ScNi2Ga on Si(110); ML-DFT (r2SCAN); γ_int: -0.1 J m-2
NbPt2 on GaAs(110); ML-DFT (r2SCAN); γ_int: 1.0 J m-2
AlGaN2 (0001) contacted by V3Pd; ML-DFT (r2SCAN); γ_int: 0.6 J m-2
aluminum arsenide (110) contacted by IrGa; ML-DFT (r2SCAN); γ_int: 0.7 J m-2
zinc oxide (0001) contacted by tungsten mononitride; ML-DFT (r2SCAN); γ_int: -1.5 J m-2
silicon (001) contacted by vanadium digermanide; ML-DFT (r2SCAN); γ_int: 1.1 J m-2
zinc oxide (000-1) contacted by zirconium carbide; ML-DFT (r2SCAN); γ_int: -3.5 J m-2
silicon (111) contacted by rhodium ditelluride; ML-DFT (r2SCAN); γ_int: 0.2 J m-2
Ni2Si on AlGaN2(0001); ML-DFT (r2SCAN); γ_int: 2.0 J m-2
aluminum arsenide (001) contacted by platinum dialuminide; ML-DFT (r2SCAN); γ_int: 1.1 J m-2
gallium arsenide (110) contacted by Ti3Ga; ML-DFT (r2SCAN); γ_int: 0.3 J m-2
YB12 on GaN(0001); ML-DFT (r2SCAN); γ_int: 0.6 J m-2
indium phosphide (110) contacted by CaAg; ML-DFT (r2SCAN); γ_int: -1.1 J m-2
zinc oxide (0001) contacted by osmium; ML-DFT (r2SCAN); γ_int: 3.1 J m-2
F-terminated diamond (110) contacted by Er5Si3; ML-DFT (r2SCAN); γ_int: -4.7 J m-2
zinc selenide (001) contacted by BeAu; ML-DFT (r2SCAN); γ_int: 0.7 J m-2
ScRe2 on 3C-SiC(001); ML-DFT (r2SCAN); γ_int: 1.7 J m-2
ScNiGa2 on Si(110), with segregated Hf; ML-DFT (r2SCAN); γ_int: 0.3 J m-2
AlGaAs2 (001) contacted by titanium trialuminide; ML-DFT (r2SCAN); γ_int: 1.0 J m-2
zinc oxide (0001) contacted by hafnium disilicide; ML-DFT (r2SCAN); γ_int: -3.1 J m-2
Ca5Ge3 on AlGaN2(0001); ML-DFT (r2SCAN); γ_int: 1.0 J m-2
CrB2 on CdSe(0001); ML-DFT (r2SCAN); γ_int: 1.7 J m-2
diamond (110) contacted by La3S4; ML-DFT (r2SCAN); γ_int: 4.2 J m-2
zinc oxide (000-1) contacted by ZrMo2; ML-DFT (r2SCAN); γ_int: -3.9 J m-2